crystal	space group	system	functional	result
BeZnBr4	I41cd, #110	temperature: 300	ML-r²SCAN	isotopically pure average lattice thermal conductivity at room temperature (r2SCAN, BTE) 0.39 W/m·K
Zn2SiS4	P-43m, #215	temperature: 300	ML-r²SCAN+rVV10	isotopically pure average lattice thermal conductivity at room temperature (r2SCAN, BTE) 13.7 W/m·K
ordered Mg0.5Cd0.5Se	Pna21, #33	temperature: 300	ML-r²SCAN+rVV10	isotopically pure average lattice thermal conductivity at room temperature (r2SCAN, BTE) 4.5 W/m·K
Mg2PdTe2	I-42d	at 300 K	ML-r²SCAN	κ_L (isotopically pure) 1.95 W/m·K
LaSnOF4	Fdd2, #43	evaluated at temperature T = 300 K	ML-r²SCAN+U	κ_L (isotopically pure) 1.27 W/m·K
LiRhS2	P-3m1	-	ML-r²SCAN	isotopically pure average lattice thermal conductivity at room temperature (r2SCAN, BTE) 10.4 W/m·K
CrRhO3	P-1	at 300 K	ML-r²SCAN+U	κ_L (isotopically pure) 45 W/m·K
SrYCuS3	Pnma, #62	temperature: 300	ML-r²SCAN	isotopically pure average lattice thermal conductivity at room temperature (r2SCAN, BTE) 2.27 W/m·K
InCo3Sn2O8	Pbca, #61	-	ML-r²SCAN	isotopically pure average lattice thermal conductivity at room temperature (r2SCAN, BTE) 7.0 W/m·K
BaSn2WO6	Aem2, #39	evaluated at temperature T = 300 K	ML-r²SCAN	κ_L (isotopically pure) 1.70 W/m·K
Ba2Y(BO3)2Cl	P21/m, #11	evaluated at temperature T = 300 K	ML-r²SCAN	κ_L (isotopically pure) 1.30 W/m·K
MnBeZn2Cr8S16	P-1, #2	evaluated at temperature T = 300 K	ML-r²SCAN	κ_L (isotopically pure) 9.5 W/m·K
tetragonal Na2CoP2O7	-	evaluated at temperature T = 300 K	ML-r²SCAN	κ_L (isotopically pure) 1.47 W/m·K
NaTaV3O8	Cc, #9	evaluated at temperature T = 300 K	ML-r²SCAN+U	κ_L (isotopically pure) 3.7 W/m·K
Na3Sr3HgSb2As3	P-1, #2	evaluated at temperature T = 300 K	ML-r²SCAN+rVV10	κ_L (isotopically pure) 0.97 W/m·K
NbTe5PSe	C2, #5	evaluated at temperature T = 300 K	ML-r²SCAN+rVV10	κ_L (isotopically pure) 1.55 W/m·K
SrGe(BO3)2	R-3, #148	evaluated at temperature T = 300 K	ML-r²SCAN	κ_L (isotopically pure) 9.2 W/m·K
Mg5Zn7S12	P-3, #147	-	ML-r²SCAN+rVV10	isotopically pure average lattice thermal conductivity at room temperature (r2SCAN, BTE) 6.7 W/m·K
RbMgScTe3	P21/m, #11	evaluated at temperature T = 300 K	ML-r²SCAN+rVV10	κ_L (isotopically pure) 1.13 W/m·K
BaAgAsS3	P213, #198	evaluated at temperature T = 300 K	ML-r²SCAN+rVV10	κ_L (isotopically pure) 0.42 W/m·K
BaGeO2Cl2	I-42d, #122	temperature: 300	ML-r²SCAN	isotopically pure average lattice thermal conductivity at room temperature (r2SCAN, BTE) 0.99 W/m·K
NaCd3Sb7	C2/m, #12	-	ML-r²SCAN+rVV10	isotopically pure average lattice thermal conductivity at room temperature (r2SCAN, BTE) 0.74 W/m·K
K4Sr4TeO8	I-4	at 300 K	ML-r²SCAN	κ_L (isotopically pure) 1.67 W/m·K
RbBe2(HPO4)(PO4)	P-1	at 300 K	ML-r²SCAN	κ_L (isotopically pure) 2.75 W/m·K